amorphous Al73La17B10 oxide by ML-r²SCAN with HSE06's shift (remark: a learned potential made the glass; this method failed a lab check) -> estimated Tauc gap energy E_T 6.35 eV
amorphous 46Ta2O5·54HfO2 by ML-r²SCAN with HSE06's shift (remark: a learned potential made the glass; this method failed a lab check) -> estimated Tauc gap energy E_T 4.77 eV
amorphous 76B2O3·16.3La2O3·7.7ZrO2 by ML-r²SCAN with HSE06's shift (remark: a learned potential made the glass; this method failed a lab check) -> estimated Tauc gap energy E_T 6.40 eV
a-Al0.42Si0.39Hf0.19O0.716N0.716 by ML-r²SCAN with HSE06's shift (remark: a learned potential made the glass; this method failed a lab check) -> estimated Tauc gap energy E_T 4.20 eV
amorphous Y19Si9Sn4Se68 by ML-r²SCAN with HSE06's shift (remark: a learned potential made the glass; this method failed a lab check) -> estimated Tauc gap energy E_T 1.93 eV
a-Lu56Ag4Te40 by ML-r²SCAN with HSE06's shift (remark: a learned potential made the glass; this method failed a lab check) -> estimated Tauc gap energy E_T 2.17 eV
a-Si21As7Te67S5 by ML-r²SCAN with HSE06's shift (remark: a learned potential made the glass; this method failed a lab check) -> estimated Tauc gap energy E_T 0.89 eV
amorphous 74.1ZrO2·13.8TiO2·5.8La2O3·6.3HfO2 by ML-r²SCAN with HSE06's shift (remark: a learned potential made the glass; this method failed a lab check) -> estimated Tauc gap energy E_T 4.57 eV